ML estimates for known or invented materials (not first-principles results)

According to ML-r²SCAN+rVV10, monolayer arsenene on Sc(0001) has an unrelaxed separation energy per unit area of 4.70 J m-2.
At the ML-r²SCAN+rVV10 level, ML Bi$_{2}$Se$_{3}$ supported on Au (111) shows an unrelaxed separation energy per unit area of 0.64 J m-2.
At the ML-r²SCAN+rVV10 level, ML InSe supported on TaN (110) shows an unrelaxed separation energy per unit area of 4.00 J m-2.
At the ML-r²SCAN+rVV10 level, ML WSe$_{2}$ supported on Zr (0001) shows an unrelaxed separation energy per unit area of 1.81 J m-2.
According to ML-r²SCAN+rVV10, ML BiOI supported on Sn (101) has an unrelaxed separation energy per unit area of 0.27 J m-2.
According to ML-r²SCAN+rVV10, monolayer HfS2 on Zn(0001) has an unrelaxed separation energy per unit area of 0.47 J m-2.
At the ML-r²SCAN+rVV10 level, monolayer α-In2Se3 (tetrahedral In down) on Mo(110) shows an unrelaxed separation energy per unit area of 5.17 J m-2.
According to ML-r²SCAN+rVV10, ML ZrNCl supported on NiTe$_{2}$ has an unrelaxed separation energy per unit area of 0.22 J m-2.
According to ML-r²SCAN+rVV10, ML MoSe$_{2}$ supported on Ti (10$\bar{1}$1) has an unrelaxed separation energy per unit area of 2.52 J m-2.
At the ML-r²SCAN+rVV10 level, ML ZrS$_{3}$ supported on RuAl (110) shows an unrelaxed separation energy per unit area of 3.34 J m-2.
According to ML-r²SCAN+rVV10, ML h-BN supported on Sb (0001) has an unrelaxed separation energy per unit area of 0.23 J m-2.
At the ML-r²SCAN+rVV10 level, ML MoSi$_{2}$N$_{4}$ supported on Tl (10$\bar{1}$0) shows an unrelaxed separation energy per unit area of 0.30 J m-2.
At the ML-r²SCAN+rVV10 level, monolayer α-In2Se3 (tetrahedral In down) on 1T-TaSe2 shows an unrelaxed separation energy per unit area of 0.25 J m-2.
At the ML-r²SCAN+rVV10 level, ML WS$_{2}$ supported on TiSe$_{2}$ shows an unrelaxed separation energy per unit area of 0.28 J m-2.
According to ML-r²SCAN+rVV10, ML ZrS$_{2}$ supported on HfSiS has an unrelaxed separation energy per unit area of 0.27 J m-2.
According to ML-r²SCAN+rVV10, ML ZrSe$_{2}$ supported on NbC (100) has an unrelaxed separation energy per unit area of 0.95 J m-2.
According to ML-r²SCAN+rVV10, ML WSSe (S side down) supported on Au (111) has an unrelaxed separation energy per unit area of 0.59 J m-2.
At the ML-r²SCAN+rVV10 level, ML TiS$_{3}$ supported on graphite shows an unrelaxed separation energy per unit area of 0.33 J m-2.
According to ML-r²SCAN+rVV10, ML SnSe supported on Ti$_{3}$C$_{2}$Cl$_{2}$ has an unrelaxed separation energy per unit area of 0.28 J m-2.
At the ML-r²SCAN+rVV10 level, ML WSi$_{2}$N$_{4}$ supported on graphite shows an unrelaxed separation energy per unit area of 0.35 J m-2.
According to ML-r²SCAN+rVV10, ML Bi$_{2}$Se$_{3}$ supported on Pb (111) has an unrelaxed separation energy per unit area of 0.45 J m-2.
At the ML-r²SCAN+rVV10 level, ML MoS$_{2}$ supported on Cu$_{3}$Au (111) shows an unrelaxed separation energy per unit area of 0.84 J m-2.
According to ML-r²SCAN+rVV10, ML WSi$_{2}$N$_{4}$ supported on TaN (110) has an unrelaxed separation energy per unit area of 1.11 J m-2.
According to ML-r²SCAN+rVV10, monolayer GaTe on NbS2 has an unrelaxed separation energy per unit area of 0.29 J m-2.